Estimated by a model fitted to DFT

TaC(100) [Fm-3m] on top of PbSe(100) [Fm-3m]
functional: estimated r2SCAN+rVV10
remark: this method failed a lab check: work of separation
work of separation: 1.08 J/m²